Predictions of a model fitted to DFT for known or invented materials (not first-principles results):

According to an ML model of the study of a defect (r2SCAN+rVV10, against HSE06's band edges, with one trapped carrier's self-interaction removed), the point defect Ag<sub>Cd</sub> in BeCdSe<sub>2</sub> (beryllium cadmium selenide) [P-4m2, No. 115] (remark: further charges may be stable) has a defect formation energy E<sub>f</sub> (E<sub>F</sub> at midgap, most favorable chemical potentials) of -0.02 eV. At the ML model of the study of a defect (r2SCAN+rVV10, against HSE06's band edges) level, the point defect Cl<sub>i</sub> in ordered Mg<sub>0.25</sub>Hg<sub>0.25</sub>Cd<sub>0.5</sub>Se [I-42m, No. 121] (remark: further charges may be stable) shows a defect formation energy E<sub>f</sub> (E<sub>F</sub> at midgap, most favorable chemical potentials) of 1.96 eV. At the ML-r2SCAN with HSE06 band edges level, the point defect V<sub>O</sub> in Al<sub>4</sub>TiO<sub>8</sub> (aluminum titanium oxide) [C2/m, No. 12] (at the defect's most favorable μ limit) (remark: further charges may be stable) shows a defect formation energy at mid-gap of -1.30 eV. According to ML-r2SCAN with HSE06 band edges, Zn on Sn's site in In2SnO5 [Cmcm] (in the growth that favours it most) (remark: further charges may be stable) has a defect formation energy at mid-gap of 2.90 eV. At the ML-r2SCAN+rVV10 with HSE06 band edges level, the point defect Tm<sub>Mg</sub> in AgMg<sub>2</sub>AlSe<sub>4</sub> (silver magnesium aluminum selenide) [I-42m, No. 121] (at the defect's most favorable μ limit) (remark: further charges may be stable) shows a defect formation energy at mid-gap of 1.24 eV. At the ML model of the study of a defect (r2SCAN, against HSE06's band edges) level, Sm on Sr's site in SrNb2O4 [Pbcm] (remark: further charges may be stable) shows a defect formation energy E<sub>f</sub> (E<sub>F</sub> at midgap, most favorable chemical potentials) of 0.93 eV. According to ML-r2SCAN with HSE06 band edges, the point defect Li<sub>Hg</sub> in wurtz-stannite Cu<sub>2</sub>HgSiSe<sub>4</sub> (at the defect's most favorable μ limit) (remark: further charges may be stable) has a defect formation energy at mid-gap of 0.10 eV. At the ML-r2SCAN with HSE06 band edges level, the point defect K<sub>Pb</sub> in Pb<sub>2</sub>IBrF<sub>2</sub> [P4/nmm, No. 129] (at the defect's most favorable μ limit) (remark: further charges may be stable) shows a defect formation energy at mid-gap of 0.05 eV. At the ML-r2SCAN with HSE06 band edges level, the point defect P<sub>O</sub> in Mg<sub>6</sub>TiO<sub>8</sub> (magnesium titanium oxide) [Fm-3m, No. 225] (at the defect's most favorable μ limit) (remark: further charges may be stable) shows a defect formation energy at mid-gap of 3.96 eV. According to an ML model of the study of a defect (r2SCAN, against HSE06's band edges), the point defect Mo<sub>Al</sub> in ordered Ga<sub>0.75</sub>Al<sub>0.25</sub>N [Pm, No. 6] (remark: further charges may be stable) has a defect formation energy E<sub>f</sub> (E<sub>F</sub> at midgap, most favorable chemical potentials) of 2.09 eV. At the ML-r2SCAN with HSE06 band edges level, the point defect V<sub>N</sub> in FeAlNO [P6<sub>3</sub>mc, No. 186] (at the defect's most favorable μ limit) (remark: further charges may be stable) shows a defect formation energy at mid-gap of 2.64 eV. According to ML-r2SCAN with HSE06 band edges, Ge on O's site in ZnO4 [Fmmm] (in the growth that favours it most) (remark: further charges may be stable) has a defect formation energy at mid-gap of 3.36 eV. According to ML-r2SCAN with HSE06 band edges, a vanadium substitutional on zinc in ordered ZnGeAs<sub>1.5</sub>P<sub>0.5</sub> [C2, No. 5] (at the defect's most favorable μ limit) (remark: further charges may be stable) has a defect formation energy at mid-gap of 1.56 eV. According to ML-r2SCAN with HSE06 band edges, the point defect Nb<sub>Ba</sub> in NaBaNb<sub>2</sub>O<sub>5</sub>N [Cm, No. 8] (at the defect's most favorable μ limit) (remark: further charges may be stable) has a defect formation energy at mid-gap of -0.18 eV. According to ML-r2SCAN+rVV10 with HSE06 band edges, the point defect Se<sub>Zn</sub> in BaZnSnSe<sub>4</sub> (barium zinc tin selenide) [Ama2, No. 40] (at the defect's most favorable μ limit) (remark: further charges may be stable) has a defect formation energy at mid-gap of 1.30 eV. At the ML model of the study of a defect (r2SCAN, against HSE06's band edges) level, the point defect Gd<sub>Ga</sub> in ordered Ga<sub>0.875</sub>Al<sub>0.125</sub>P [F-43m, No. 216] (remark: further charges may be stable) shows a defect formation energy E<sub>f</sub> (E<sub>F</sub> at midgap, most favorable chemical potentials) of 2.36 eV. At the ML-r2SCAN with HSE06 band edges level, the point defect V<sub>O</sub> in Mg<sub>3</sub>P<sub>2</sub>O<sub>8</sub> [R-3m, No. 166] (at the defect's most favorable μ limit) (remark: further charges may be stable) shows a defect formation energy at mid-gap of 1.90 eV. According to ML-r2SCAN with HSE06 band edges, the point defect Co<sub>Al</sub> in ordered Al<sub>2</sub>CSe<sub>0.5</sub>S<sub>0.5</sub> [I-4, No. 82] (at the defect's most favorable μ limit) (remark: further charges may be stable) has a defect formation energy at mid-gap of 3.02 eV. At the ML-r2SCAN with HSE06 band edges level, substitutional vanadium in elemental silicon [P6<sub>3</sub>/mmc, No. 194] (at the defect's most favorable μ limit) (remark: further charges may be stable) shows a defect formation energy at mid-gap of 3.20 eV. According to ML-r2SCAN with HSE06 band edges, the point defect Pb<sub>Bi</sub> in orthorhombic bismuth vanadium tetraoxide (at the defect's most favorable μ limit) (remark: further charges may be stable) has a defect formation energy at mid-gap of 0.44 eV. At the ML-r2SCAN with HSE06 band edges level, the point defect Sr<sub>Li</sub> in Li<sub>2</sub>B<sub>2</sub>IN<sub>3</sub> [C2, No. 5] (at the defect's most favorable μ limit) (remark: further charges may be stable) shows a defect formation energy at mid-gap of 1.89 eV. At the ML model of the study of a defect (r2SCAN, against HSE06's band edges) level, the point defect Vac<sub>O</sub> in CsMgVO<sub>4</sub> (cesium magnesium vanadium oxide) [Pnma, No. 62] (remark: further charges may be stable) shows a defect formation energy E<sub>f</sub> (E<sub>F</sub> at midgap, most favorable chemical potentials) of 0.92 eV. At the ML-r2SCAN with HSE06 band edges level, Ag on In's site in AgInTe2 [I-42d] (in the growth that favours it most) (remark: further charges may be stable) shows a defect formation energy at mid-gap of 0.71 eV. According to ML-r2SCAN+rVV10 with HSE06 band edges, La on Sr's site in SrSc12S19 [P63/mmc] (in the growth that favours it most) (remark: further charges may be stable) has a defect formation energy at mid-gap of -0.65 eV.